Compound  Functional  Remark  Electron Schottky barrier [eV]
ScZn₁₂/SiGe(001) metal-semiconductor junction  ML-r²SCAN with HSE06 band edges  this method failed a lab check  0.47
MoN/diamond(110) metal-semiconductor junction  ML-r²SCAN with HSE06 band edges  this method failed a lab check  4.14
Sc₂Pt/GaAs(001) metal-semiconductor junction  ML-r²SCAN with HSE06 band edges  this method failed a lab check  0.34
TiGe₂/BP(110) metal-semiconductor junction  ML-r²SCAN with HSE06 band edges  this method failed a lab check  1.20
RhSi on c-BN(001)  ML-r²SCAN with HSE06 band edges  this method failed a lab check  3.16
HfGa₂/Si(001) metal-semiconductor junction  ML-r²SCAN with HSE06 band edges  this method failed a lab check  0.26
MoNi₃/β-Ga₂O₃(001) metal-semiconductor junction  ML-r²SCAN with HSE06 band edges  this method failed a lab check  0.69
HfNi₂Si₂/AlN(000-1) metal-semiconductor junction  ML-r²SCAN with HSE06 band edges  this method failed a lab check  2.14
CuAl₂/GaN(000-1) metal-semiconductor junction  ML-r²SCAN with HSE06 band edges  this method failed a lab check  0.45
Hf₂Si/AlP(001) metal-semiconductor junction  ML-r²SCAN with HSE06 band edges  this method failed a lab check  0.50
Hf₂Ga₃/diamond(111) metal-semiconductor junction  ML-r²SCAN with HSE06 band edges  this method failed a lab check  4.02
Sc₂Pt/Si(110) metal-semiconductor junction, with Se segregation  ML-r²SCAN with HSE06 band edges  this method failed a lab check  0.29
HfIr₃/Si(001) metal-semiconductor junction, with Pt segregation  ML-r²SCAN with HSE06 band edges  this method failed a lab check  0.61
Au₃In/AlGaN₂(10-10) metal-semiconductor junction  ML-r²SCAN with HSE06 band edges  this method failed a lab check  2.02
GdB₂/GaN(000-1) metal-semiconductor junction  ML-r²SCAN with HSE06 band edges  this method failed a lab check; 4f levels left out  -0.10
VRh/AlN(10-10) metal-semiconductor junction  ML-r²SCAN with HSE06 band edges  this method failed a lab check  2.74
LaGe/4H-SiC(0001) metal-semiconductor junction  ML-r²SCAN with HSE06 band edges  this method failed a lab check  0.99
TiCr₂/β-Ga₂O₃(-201) metal-semiconductor junction  ML-r²SCAN with HSE06 band edges  this method failed a lab check  -0.13
La3Sn7 on 6H-SiC(0001)  ML-r²SCAN with HSE06 band edges  this method failed a lab check  1.03
LaIr₂/GaN(000-1) metal-semiconductor junction  ML-r²SCAN with HSE06 band edges  this method failed a lab check  1.49
GdSi₂/6H-SiC(0001) metal-semiconductor junction  ML-r²SCAN with HSE06 band edges  this method failed a lab check; 4f levels left out  0.81
YZn3 on Si(110), with segregated In  ML-r²SCAN with HSE06 band edges  this method failed a lab check  0.44
Zr₂Si/GaSb(001) metal-semiconductor junction  ML-r²SCAN with HSE06 band edges  this method failed a lab check  0.42
Yb₃Si₅/SiGe(001) metal-semiconductor junction  ML-r²SCAN with HSE06 band edges  this method failed a lab check  0.36
Nb₃Pt/SiGe(001) metal-semiconductor junction  ML-r²SCAN with HSE06 band edges  this method failed a lab check  0.57
ErPt₂/ZnO(000-1) metal-semiconductor junction  ML-r²SCAN with HSE06 band edges  this method failed a lab check; 4f levels left out  -0.07
RhSi/GaN(000-1) metal-semiconductor junction  ML-r²SCAN with HSE06 band edges  this method failed a lab check  0.52
VB₂/Ge(110) metal-semiconductor junction  ML-r²SCAN with HSE06 band edges  this method failed a lab check  0.51
Ta2Co on AlGaN2(10-10)  ML-r²SCAN with HSE06 band edges  this method failed a lab check  1.49
LaCu₂/InAlAs₂(110) metal-semiconductor junction  ML-r²SCAN with HSE06 band edges  this method failed a lab check  0.35
Er₅Si₃/BAs(001) metal-semiconductor junction  ML-r²SCAN with HSE06 band edges  this method failed a lab check; 4f levels left out  1.02
Y₂In/BeTe(001) metal-semiconductor junction  ML-r²SCAN with HSE06 band edges  this method failed a lab check  1.03